Surrogate-model predictions for possibly hypothetical materials (not calculations):

With ML-DFT-r2SCAN, we obtain for Y2Ta2GeW (Fmm2, no. 42) a real part of the dielectric function at 633 nm of 3.2. Calculations on AgAlTeS (Cc) with ML-HSE06+D3 yield an estimated band gap with SOC of 2.37 eV.